Machine-learning estimates, not calculations

4H-SiC, interstitial C next to interstitial Co by ML-HSE06 -> binding energy (positive if they attract) (C_i(+1) + Co_i(+1) → C_i–Co_i(+2)) 0.65 eV
monoclinic HfO2, S_O-Y_Hf complex by surrogate HSE06 -> complex binding energy, S_O(+4) + Y_Hf(-1) → S_O–Y_Hf(+3) 1.22 eV